Co2AlInO (space group P4/mmm); ML-r2SCAN; interband ε2 (3 eV) 10.7
Zr10MnBi5 (space group I422, #97); ML-r2SCAN; cohesive energy with spin-orbit coupling 4.62 eV/atom
Ca6Fe4MoP3O22 (space group P212121, #19); ML-r2SCAN+U shifted to the HSE06 gap; predicted onset above band gap 0.205 eV
La2Pd2Al (space group Immm, #71); ML-r2SCAN; interband ε2 (5 eV) 7.86
In5As3Se3 (space group Pmm2), Se vacancy, in the growth that favours it most; ML-r2SCAN with HSE06 band edges (remark: further charges may be stable); formation energy with Fermi level at valence band top (charge +1) 0.98 eV
K4DyTl2InO8 (space group Pmm2, #25); ML-HSE06 (remark: 4f levels left out); predicted least direct gap 2.20 eV
NbCoAs (space group Pnma, #62); ML-r2SCAN; widest phonon gap 6 cm-1
Ta4ZnCo2Ag6N8 (space group R-3m, #166); ML-r2SCAN; hydrostatic bulk modulus 179 GPa
Ca2AgCdN2 (space group Pmmm, #47); ML-r2SCAN; volume 17.8 Å³ per atom
La6Ru3Ag (space group C2, #5); ML-r2SCAN; width of hyperbolic range 0.000 eV
Cr5Si2 (space group I4/mmm, #139); ML-r2SCAN; elastic constant (C13) 59 GPa
AgSn2 (space group P4/mmm); ML-r2SCAN; plasmonic quality −ε1/ε2 at 633 nm 1.19
CsCaCuCl4 (space group P21/m, #11); ML-r2SCAN+rVV10 shifted to the HSE06 gap; Abbe number 41.0
ScRh6Sb (space group P4/mmm, #123); ML-r2SCAN; elastic constant (C13) 175 GPa
Te8S17F15 (space group P1, #1); ML-HSE06; volume 24.4 Å³ per atom
ZnCoPt2 (space group P4/mmm, #123); ML-r2SCAN; longitudinal sound speed 4.54 km/s